Neural-network predictions for known or invented materials (not first-principles results)

orthorhombic Al1 Ho2 Si2 (Immm); ML-r2SCAN meta-GGA; maximum plasma frequency 5.07 eV
tetragonal Cu2 Te1 Y5 (I4/mcm); ML-r2SCAN meta-GGA; maximum plasma frequency 2.12 eV
monoclinic S2 Sc5 Te5 (C2/m); ML-r²SCAN+rVV10; maximum plasma frequency 2.53 eV
rhombohedral Ge8 Ni1 Pd3 (R-3); ML-r2SCAN meta-GGA; maximum plasma frequency 4.34 eV
Y3Mg4Zn4Pd3 (P2); ML-r2SCAN meta-GGA; maximum plasma frequency 4.17 eV
orthorhombic Ba2 Ca2 Cu3 Ga1 O9 (Ima2); ML-r2SCAN meta-GGA; maximum plasma frequency 2.99 eV
LaNi4ZnAl2 (R-3m); ML-r2SCAN meta-GGA; maximum plasma frequency 4.80 eV
Dy2YO2 (P4/mmm); ML-r2SCAN meta-GGA; maximum plasma frequency 3.93 eV